Estimates for ideal, clean interfaces

When cubic TiN(100) grown on wolframite-type ZnWO₄(111) is calculated with surrogate r2SCAN+rVV10 (remark: this method failed a lab check: work of separation), the work of separation is 1 J/m².

When HfO₂(010) [Pbca] grown on K2NiF4-type Ba₂ZrS₄(001) is calculated with surrogate r2SCAN+rVV10, the work of separation is 1.2 J/m².

When hexagonal AuSn(0001) grown on orthorhombic MgTi₂O₅(110) is calculated with surrogate r2SCAN+rVV10 (remark: this method failed a lab check: work of separation), the work of separation is 0.5 J/m².

When hexagonal KSnAs(101̄0) grown on cubic SrS(100) is calculated with surrogate r2SCAN+rVV10, the work of separation is 0.5 J/m².

When MgCu2-type YNi₂(110) grown on antifluorite K₂Te(111) is calculated with surrogate r2SCAN+rVV10 (remark: this method failed a lab check: work of separation), the work of separation is 0.7 J/m².

We ran surrogate r2SCAN+rVV10 on hexagonal Pm(0001) grown on tetragonal CuAl₂(110) and found that its work of separation is 2.7 J/m².

When L12 NbRh₃(100) grown on hexagonal PtSb(101̄0) is calculated with surrogate r2SCAN+rVV10, the work of separation is 2.9 J/m².

When Ba(110) on IrO2(101) (rutile structure) is calculated with surrogate r2SCAN+rVV10 (remark: this method has passed no lab check, and failed one on pairs that react), the work of separation is 3.1 J/m².